crystal & theory & Schottky barrier height for electrons [eV] \\
\hline
Cu3Au (111)/sinoite-type Si2N2O (110) & ML-r2SCAN+rVV10 with HSE06 band edges & 4.34 \\
TiN (001)/HfO2 (110) (polar orthorhombic hafnia type) & ML-r2SCAN+rVV10 with HSE06 band edges & 2.04 \\
In (101)/Zr-terminated orthorhombic perovskite-type SrZrO3 (101) & ML-r2SCAN+rVV10 with HSE06 band edges & 1.62 \\
Pt (111)/fluorite-type CaF2 (110) & ML-r2SCAN+rVV10 with HSE06 band edges & 5.62 \\